Approximate values: calculated results with some random noise added.

The approximate HSE06 prediction for the interface segregation energy with respect to a bulk-like site in Si0.5Ge0.5 of Tl in place of Ge or Si at the interface of Si0.5Ge0.5 on Ge(001) (1.55×10¹⁴ per cm²) (remark: the alloy is an ordered stand-in) is about -0.15 eV.
System: vacancy-mediated lanthanum diffusion on the indium sublattice in bixbyite In2O3 (#206, 3- charge state); functional: approximate r2SCAN; max. ETS over solute jumps: about 1.67 eV.
At the approximate r²SCAN+rVV10 level, the work of separation for Rh(111) deposited on BaO(110) (remark: this method failed a lab check: a work of adhesion's change between two substrates) is 1.9 J/m^2.
For a vertical LaOBr/BiClTe heterostructure of monolayers (remark: this method failed a lab check: barrier for holes), the approximate r²SCAN+rVV10 with HSE06 band edges barrier height for holes going from the bottom layer to the top layer is about 1.96 eV.
For tetragonal PrOI(001) deposited on cubic RuTe2(100) (remark: 4f levels left out), the barrier height for electrons going from the substrate to the film expected from approximate r²SCAN+rVV10 with HSE06 band edges is 2.47 eV.
If you need the E(+1/0) - E_VBM for Mg on Al's site next to Zn on Al's site in α-Al2O3 (R-3c), approximate HSE06 gives -0.4 eV.
Based on approximate HSE06, the metastable E_CBM - E(+2/+1) for C_O-H_i in corundum (Al2O3) is estimated at 6.30 eV.
For Cl_S-Cl_S in 2H-MoS2, the binding energy Eb (energy released on pairing) for neutral defects at the approximate HSE06 level of theory is about 0.6 eV.
For reference, the approximate HSE06 ΔEm for 3D migration for O_i migration in CdTe (2- charge state) (remark: The lowest form's or the saddle's largest moves, in the smaller cell and then in HSE06, add up to over 0.8 Å, so HSE06's value is less sure) is about 1.84 eV.
We consider a tetragonal Mg2NF(001)/orthorhombic RuP2(101) stack, for which the approximate r²SCAN+rVV10 work of separation is 1.30 J/m^2.
Entry for Ge_i migration in orthorhombic Si2N2O (#36, neutral charge state): approximate HSE06 E_mig along [0 0 1] = about 0.6 eV.
